Values estimated by a neural network for possibly hypothetical materials (not calculations)

Within ML-r2SCAN, MgAu2(SeO4)4 in Fdd2 is found to have a strongest infrared line of 741 cm-1.